Surrogate-model predictions

{"compound": "α-quartz SiO2", "space_group": "No. 154", "system": "nearest-neighbor I_O–Mg_Si pair", "method": "ML-predicted hybrid DFT (HSE06)", "binding energy (neutral pair from neutral constituents, > 0 is attractive) [eV]": 7.21}
{"compound": "wurtzite GaN", "space_group": "No. 186", "system": "nearest-neighbor Co_i–H_i pair", "method": "estimated hybrid DFT (HSE06)", "binding energy (EF at the CBM, > 0 is attractive) [eV]": 1.14}